Neural-network predictions.

Calculations on amorphous As-Se-Ge (39 at.% Se and 15 at.% Ge, balance As) with ML-r²SCAN+rVV10 (remark: a learned potential made the glass) yield a formation energy per atom of -0.03 eV atom⁻¹.

With ML-HSE06 with spin-orbit coupling where it matters, over all directions, we obtain for monoclinic copper bismuth tungsten oxide CuBiW2O8 (No. 15) an effective mass of electrons of 1.52 m_0.

With ML-r²SCAN+rVV10, we obtain for amorphous Si-Zn-In-O (cation ratio Si:Zn:In = 45:40:15) (remark: a learned potential made the glass) a volumetric mass density of 4.10 g/cm^3.

Calculations on PdSe2O5 (C2/c) (at 300 K) with ML-r²SCAN+rVV10 yield an isotopically pure lattice thermal conductivity of 3.5 W/mK.